| Formula | Space group | Method | Elastic constant (C66) [GPa] |
|---|---|---|---|
| Hf2NiPtAu2Ga2 | Pmc21 | ML-r2SCAN meta-GGA | 48.8 |
| CaZr₂Ir₃ | P4/mmm, #123 | ML-r2SCAN meta-GGA | 62.0 |
| LaCoPt | Imma, #74 | ML-r2SCAN meta-GGA | 35.0 |
| Zr2Cu6Zn | C2/m | ML-r2SCAN meta-GGA | 59.3 |
| Pd₄Sn₃Sb | Pmm2, #25 | ML-r2SCAN meta-GGA | 58.9 |
| Sr₈LaSc₃FeRh₃O₂₄ | Immm, #71 | ML-r2SCAN meta-GGA | 76.7 |
| Mg₂ZnF₆ | P2₁/c, #14 | ML-r2SCAN meta-GGA | 40.4 |
| Sr₂PdCuZn₄ | Amm2, #38 | ML-r2SCAN meta-GGA | 35.5 |
| Y₂Mg₃Rh₂ | C2/m, #12 | ML-r2SCAN meta-GGA | 34.7 |
| K₂MoO₂S₂ (potassium dithiomolybdate) | C2/c, #15 | ML-r²SCAN+rVV10 | 8.7 |
| RhPd₂In₅ | I4/mmm, #139 | ML-r2SCAN meta-GGA | 47.7 |
| Sc₆CN₂S₃ | C2/m, #12 | ML-r2SCAN meta-GGA | 102.2 |